Compound, Symmetry, Case, Functional, Ionization energy [eV]
RbTlCO3, I-4, "(103) surface, from the bulk band edges", ML-r2SCAN meta-GGA, 5.10